Values estimated by a neural network for known or invented materials

[ML-r2SCAN+rVV10] monolayer ZrSe2 on Sb(01-12): energy per unit area to separate the interface into unrelaxed slabs = 0.36 J/m²